Estimates, from a fitted model

Exercise 4. Use the fact that the ML-estimated thermal conductivity of OsSn₃ is 0.160 W/(cm K).
Exercise 4. Use the fact that the ML-estimated thermal conductivity of Ag₃VSe₄ is 0.0060 W/(cm K).
Exercise 4. Use the fact that the ML-estimated thermal conductivity of Si₂Sn is 0.405 W/(cm K).
Exercise 4. Use the fact that the ML-estimated thermal conductivity of CeTa₁₂Fe₄ is 0.175 W/(cm K).